ML-r²SCAN gives LaPt2Nb (Pnma) a ρ0λ product of 24 ×10⁻¹⁶ Ω m².
ML-r²SCAN predicts that Ni2PdGe (I-4m2) has a ρ0λ product of 9 ×10⁻¹⁶ Ω m².